Predictions of a model fitted to DFT for possibly hypothetical materials (not first-principles results)

We ran ML-r2SCAN on cubic K4Na2AlFeF12 in Fm-3m and found that its hole mass is 12.7 m0.

We ran ML-r2SCAN+rVV10 on the interface between Pt3Sn(111) and TiN(001) (remark: this method failed a lab check) and found that its separation work is 2.15 J m⁻².

When Sr-doped Mo at 700 K is calculated with ML-r2SCAN, the free energy of grain boundary segregation is -2.22 eV.

When amorphous Al47Y32Si21 oxynitride with 12% N is calculated with ML-r2SCAN with HSE06's shift (remark: a learned potential made the glass; this method failed a lab check), the predicted Tauc gap energy E_T is 5.16 eV.

We ran ML-r2SCAN+rVV10 with HSE06 band edges on Pm-3m SrTiO3(100) on I41/amd YVO4(110), fit 2 and found that its VBO (SrTiO3 relative to YVO4) is 1.36 eV.

When TaN(10-10) (P-6m2) grown on orthorhombic MgB7(001) is calculated with ML-r2SCAN+rVV10 (remark: this method failed a lab check), the ideal work of separation (W_sep) is 2.31 J m⁻².

We ran ML-r2SCAN on monoclinic RbCaDySe3 in P2_1/m and found that its bulk modulus B is 34.9 GPa.

When BiCoSe in P213 is calculated with ML-r2SCAN, the r2SCAN-BTE orientationally averaged lattice thermal conductivity at room temperature in the isotopically pure limit is 8.5 W m-1 K-1.

When YSc6GaSnTe6 in C2/m is calculated with ML-r2SCAN+rVV10, the ω_p is 2.43 eV.

We ran ML-r2SCAN on the (100) orthorhombic BeF2 surface in Pbca (from the bulk band edges) and found that its valence band maximum below the vacuum level is 10.50 eV.

When the (100) surface of GeNi3O4 in P-1 (from the bulk band edges) is calculated with ML-r2SCAN, the valence band maximum below the vacuum level is 4.92 eV.

We ran ML-r2SCAN+rVV10 on Cs2NaYBr6 in Fm-3m and found that its hole mass is 1.78 m0.

When monoclinic AgCrZrS4 in Cm is calculated with ML-r2SCAN, the formation energy per atom is -1.17 eV per atom.

We ran ML-r2SCAN on a single Ba ↔ Ti site swap in monoclinic Ba2Ti3O8 in C2/m (charge: 0) and found that its energy cost of swapping two nearby atoms is 3.74 eV.

When the (1-21) triclinic Co13Pt2 surface in P-1 is calculated with an ML model of the study of adsorption in HSE06 (starting from r2SCAN+rVV10's structures), the HSE06 adsorption energy of CO is -1.67 eV.

We ran ML-r2SCAN on Ca5Si3 on BAs(001) and found that its specific interface energy γ_i is -0.45 J m⁻².